Surrogate-model predictions

{"compound": "HfO2", "space_group": "Pca21", "system": "As on Hf's site next to interstitial N", "method": "estimated hybrid DFT (HSE06)", "E_bind (positive = bound) for As_{Hf}[+1] + N_{i}[+2] -> (As_{Hf}–N_{i})[+3] [eV]": 0.48}
{"compound": "wurtzite GaN", "space_group": "P63mc", "system": "Hf on Ga's site next to Mg on Ga's site", "method": "surrogate hybrid DFT (HSE06)", "E_bind (positive = bound) for Hf_{Ga}[+1] + Mg_{Ga}[−1] -> (Hf_{Ga}–Mg_{Ga})[0] [eV]": 0.54}
{"compound": "β-Ga2O3", "space_group": "C2/m", "system": "fluorine-nitrogen pair (F_{O}–N_{i})", "method": "surrogate hybrid DFT (HSE06)", "E_bind (positive = bound) for F_{O}[+1] + N_{i}[+2] -> (F_{O}–N_{i})[+3] [eV]": -0.87}
{"compound": "monoclinic O2Zr", "space_group": "P21/c", "system": "vacancy-sodium pair (V_{Zr}–Na_{i})", "method": "surrogate hybrid DFT (HSE06)", "E_bind (positive = bound) for V_{Zr}[−4] + Na_{i}[+1] -> (V_{Zr}–Na_{i})[−3] [eV]": 3.02}
{"compound": "HfZrO4", "space_group": "Pc", "system": "C on O's site next to interstitial Li, an ordered alloy", "method": "ML-hybrid DFT (HSE06)", "E_bind (positive = bound) for neutral pair from neutral constituents [eV]": 2.67}
{"compound": "θ-Al2O3", "space_group": "C2/m", "system": "carbon-strontium pair (CO–SrAl)", "method": "ML-predicted hybrid DFT (HSE06)", "E_bind (positive = bound) for neutral pair from neutral constituents [eV]": 2.54}